Estimates for ideal, clean interfaces

BaI₂(100) (Pnma) grown on CdO(100) (Fm3̄m) was studied in ML-r2SCAN+rVV10, where its interface separation energy equals 0.28 J/m2. Within ML-r2SCAN+rVV10, NbAu₂(101̄1) (P6/mmm) grown on Na₂PtO₂(010) (Immm) (remark: this method failed a lab check: work of separation) is found to have an interface separation energy of 1.53 J/m2. Cd(101̄1) (P6₃/mmc) grown on SnF₃(111) (Fm3̄m) was studied in ML-r2SCAN+rVV10 (remark: this method failed a lab check: work of separation), where its interface separation energy equals 0.5 J/m2. Within ML-r2SCAN+rVV10, YbHg(111) (Pm3̄m) grown on TaO₂(100) (P4₂/mnm) is found to have an interface separation energy of 1.5 J/m2. Within ML-r2SCAN+rVV10, NiAl(110) on SrHfO3(001) (orthorhombic perovskite structure) (remark: this method failed a lab check: a work of adhesion's change between two substrates) is found to have a work of interfacial separation per unit area of 1.45 J/m2. Within ML-r2SCAN+rVV10, Mo₅Si₃(110) (I4/mcm) grown on PdCoO₂(011̄5) (R3̄m) is found to have an interface separation energy of 3.48 J/m2. Within ML-r2SCAN+rVV10, Fm-3m CaS(100) on P213 FeSi(100) is found to have an interface separation energy of 1.02 J/m2. Within ML-r2SCAN+rVV10, Ti₃O(0001) (P3̄1c) grown on C(111) (Fd3̄m) (remark: this method failed a lab check: work of separation) is found to have an interface separation energy of 6.89 J/m2. Within ML-r2SCAN+rVV10, Pnma Sb2S3(100) on Pnma Bi2S3(100) is found to have an interface separation energy of 0.5 J/m2. Within ML-r2SCAN+rVV10, MoC(112̄0) (P6̄m2) grown on Ni₂Si(101) (Pnma) is found to have an interface separation energy of 4.03 J/m2. Within ML-r2SCAN+rVV10, B-ended ZrB₂(0001) covered by Os(0001) (remark: this method has passed no lab check, and failed one on pairs that react) is found to have a work of interfacial separation per unit area of 5.43 J/m2. Re(101̄0) (P6₃/mmc) grown on Fe₃Si(111) (Fm3̄m) was studied in ML-r2SCAN+rVV10, where its interface separation energy equals 4.85 J/m2. Fm-3m Rb2PtCl6(100) on Fm-3m GeTe(110) was studied in ML-r2SCAN+rVV10, where its interface separation energy equals 0.19 J/m2. NiSi₂(110) (Fm3̄m) grown on Ga(111) (Cmce) was studied in ML-r2SCAN+rVV10, where its interface separation energy equals 1.55 J/m2. Within ML-r2SCAN+rVV10, HfN(100) (Fm3̄m) grown on Mo₅Si₃(100) (I4/mcm) is found to have an interface separation energy of 3.19 J/m2. Within ML-r2SCAN+rVV10, ThTe(111) (Pm3̄m) grown on La(0001) (P6₃/mmc) is found to have an interface separation energy of 1.77 J/m2. LaGaO₃(100) covered by Cu(001) was studied in ML-r2SCAN+rVV10 (remark: this method failed a lab check: a work of adhesion's change between two substrates), where its work of interfacial separation per unit area equals 1.26 J/m2. Within ML-r2SCAN+rVV10, TiN(100) (Fm3̄m) grown on SnSe(010) (Cmcm) (remark: this method failed a lab check: work of separation) is found to have an interface separation energy of 0.98 J/m2. I4/mmm ZrAl3(101) on P-3m1 Ta2C(0001) was studied in ML-r2SCAN+rVV10, where its interface separation energy equals 3.97 J/m2. P63/mmc Ti2GaC(0001) on R-3 MgPdF6(01-12) was studied in ML-r2SCAN+rVV10 (remark: this method failed a lab check: work of separation), where its interface separation energy equals 8.04 J/m2. Ag₂O₃(010) (Fdd2) grown on MnTiO₃(011̄2) (R3̄) was studied in ML-r2SCAN+rVV10, where its interface separation energy equals 2.03 J/m2. Within ML-r2SCAN+rVV10, P42/mnm MoO2(100) on Im-3m Li(100) is found to have an interface separation energy of 1.87 J/m2. CuSe₂(101) (Pnnm) grown on ZrAl₃(001) (I4/mmm) was studied in ML-r2SCAN+rVV10, where its interface separation energy equals 2.39 J/m2. Within ML-r2SCAN+rVV10, CuAlO₂(011̄2) (R3̄m) grown on NaO(101̄0) (P6̄2m) is found to have an interface separation energy of 1.55 J/m2. CuAl(112̄) (C2/m) grown on PdP₂O₆(010) (Pmna) was studied in ML-r2SCAN+rVV10 (remark: this method failed a lab check: work of separation), where its interface separation energy equals 1.23 J/m2. Within ML-r2SCAN+rVV10, Ti₃AlC(100) (Pm3̄m) grown on YbIn(100) (Pm3̄m) is found to have an interface separation energy of 2.4 J/m2. Within ML-r2SCAN+rVV10, Cmcm HfSi2(010) on Pnma PtSi(100) is found to have an interface separation energy of 3.68 J/m2. KDyS₂(0001) (R3̄m) grown on La₂O₃(011̄1) (P3̄m1) was studied in ML-r2SCAN+rVV10, where its interface separation energy equals 0.37 J/m2. Zr₅Ge₃(0001) (P6₃/mcm) grown on CoPt(001) (P4/mmm) was studied in ML-r2SCAN+rVV10, where its interface separation energy equals 4 J/m2. Ge(110) (Fd3̄m) grown on AlInP₂(112) (P4̄m2) [zincblende (110)] was studied in ML-r2SCAN+rVV10, where its interface separation energy equals 2.11 J/m2. Within ML-r2SCAN+rVV10, NbAs(101) (I4₁md) grown on NiGe(001) (Pnma) is found to have an interface separation energy of 2.39 J/m2. Pnma PtGe(001) on Fm-3m ThGe(100) was studied in ML-r2SCAN+rVV10, where its interface separation energy equals 1.98 J/m2.